ML-HSE06 hybrid DFT predicts that K3Na2As5S15 in No. 71 has a sub-bandgap reflectance of 0.117. ML-HSE06 hybrid DFT gives Cs4GeP2 in No. 166 a sub-bandgap reflectance of 0.176. ML-HSE06 hybrid DFT predicts that Y2CaO5 in C2/c has a sub-bandgap reflectance of 0.088. ML-r²SCAN and r²SCAN+rVV10 predicts that Cs2InAs2 in Cmcm has a sub-bandgap reflectance of 0.203. ML-r²SCAN and r²SCAN+rVV10 gives Hg3Al2Se6 in No. 5 a sub-bandgap reflectance of 0.218. ML-r2SCAN meta-GGA gives AgBi3Se5 in No. 12 a sub-bandgap reflectance of 0.386. ML-r2SCAN meta-GGA predicts that Na4RuH6 in No. 167 has a sub-bandgap reflectance of 0.091. ML-HSE06 hybrid DFT gives CeTh3O8 in I-43m a sub-bandgap reflectance of 0.142. ML-HSE06 hybrid DFT predicts that HfTaPS3O3 in P42/mnm has a sub-bandgap reflectance of 0.176. ML-r2SCAN meta-GGA predicts that CsRbSc2O4 in P-6m2 has a sub-bandgap reflectance of 0.110. ML-HSE06 hybrid DFT predicts that Ba2Sn3CaTe6 in No. 12 has a sub-bandgap reflectance of 0.272. ML-r²SCAN+U and HSE06 gives Sc2MnGaO6 in No. 14 a sub-bandgap reflectance of 0.133. ML-HSE06 hybrid DFT predicts that K3Na6Y3Ga2O12 in No. 59 has a sub-bandgap reflectance of 0.0680. ML-r²SCAN+rVV10 and PBEsol+U gives MnLaS2Br in No. 12 a sub-bandgap reflectance of 0.186. ML-HSE06 hybrid DFT predicts that CdSbS2Br in No. 12 has a sub-bandgap reflectance of 0.207. ML-HSE06 hybrid DFT predicts that BaCaHfZrC3O12 in No. 4 has a sub-bandgap reflectance of 0.071.